Estimates, from a fitted model

# ML-estimated thermal conductivity [W/(cm K)]; ML-estimated Debye temperature [kelvins]
In0.9AsRu0.1 is 0.0297, 230
YbAsSe4 is 0.0122, 180
NaSbTe0.6Se1.4 (Fm-3m, cubic) is 0.0055, 180
KCaF3 is 0.0444, 420
MoN2 is 0.56, 740
NiGe3P4 is 0.085, 440
Rb2ZrTeO6 is 0.054, 530
Na3Tb3Hg2S8 is 0.0123, 230